Every entry in this file is a machine-learned estimate of what the listed functional would return, not a calculated or measured result. Some random noise has been added.

Turning to a layer of Cr(110) on a substrate of N-ended ε-TaN-type TaN(11-21) with S at a dose of 1.0e15 cm^-2 sandwiched between them (remark: this method has passed no lab check, and failed one on pairs that react), the surrogate r2SCAN+rVV10 interfacial work of separation amounts to 1.4 J/m2.
[surrogate r2SCAN] The segregation energy (best interface site versus semiconductor bulk, negative values favour pile-up) for a single Hf interstitial at the Hf5Ge3/Si(111) interface (remark: an idealized interface) is about -3.7 eV.
The surrogate HSE06 value of the binding energy (neutral pair relative to its separate neutral parts, positive if bound) for substitutional W on the Al site and substitutional Cd on the Al site in adjacent positions in the wurtzite AlN lattice is 1.8 eV.
Entry for the Hf interstitial held at a vacant site bordered by two B in substitutional positions in Si: surrogate HSE06 attachment energy (one extra neutral interstitial joining a neutral cluster, positive if bound) = 4.90 eV.
For Se on the O sublattice and Mg occupying one Hf site in adjacent positions in the HfSiO4 (I41/amd) lattice, we find the surrogate HSE06 complex binding energy (sum of the two neutral formation energies minus that of the neutral pair) to be about 2.5 eV.
With exchange and correlation described by surrogate HSE06, the neutral-pair binding energy for the N-on-Si substitution adjacent to Pt substituting for Si in SiGe, ordered as zinc blende (the real alloy is random) is about 1.5 eV.
Modelling Hf(0001) in contact with ZrO2(210) (polar orthorhombic hafnia structure) across an interface containing Cl at a coverage of 0.92 ML (remark: not checked against measurements) with surrogate r2SCAN, one finds that the relaxed work of separation (cost per unit area of detaching the film, with the impurity on the more favourable face) is 0.05 J/m².
Estimated interface segregation energy (referenced to the dopant inside the semiconductor, negative if the best interface site attracts it) for amorphous Zn0.7Zr0.3O1.3 on Si(001) with Sb at a site normally held by Si at the interface (remark: an idealized interface; a learned potential made the glass) (surrogate r2SCAN): about -0.17 eV.
Surrogate r2SCAN+rVV10 predicts the relaxed film-substrate work of separation for CuPd(110)/RuO2(100) (rutile structure) with 7.2 atoms of B per square nanometre between film and substrate (remark: this method has passed no lab check, and failed one on pairs that react) to be 1.8 J/m2.
